Estimates, from a fitted model

Columns: ML-estimated bulk modulus [GPa]; ML-estimated formation energy [eV/atom]; ML-estimated atomic volume [Å³]; ML-estimated Debye temperature [kelvins]; ML-estimated thermal conductivity [W/(m K)]
BiSeCl (space group P3m1) = 29.7 -0.65 27.9 150 1.1
TiBr0.95I0.05O = 32.4 -2.44 19.21 250 3.1
Ag2RhO3 (silver rhodium oxide) = 126 -0.53 12.83 240 2.5
Sr2Zr5Al4O18 (strontium zirconium aluminum oxide) = 163 -3.64 12.00 610 2.3
BaCr2(GeO4)2 = 87 -2.39 13.41 420 2.7
Ge2Rh = 151 -0.41 15.90 340 15
PbInO3 = 135 -1.47 13.98 320 3.0
Y-Co compound YCo = 78 -0.17 20.0 290 14